Surrogate-model predictions for real and hypothetical materials (not simulated directly).

We ran ML-DFT (r2SCAN) on Sc3AgTa8 (P3m1) and found that its rms Fermi velocity is 2.18 ×10⁵ m/s. We ran ML-DFT (r2SCAN) on ZnAs (Cm) and found that its interband ε2 (0.75 eV) is 2.78.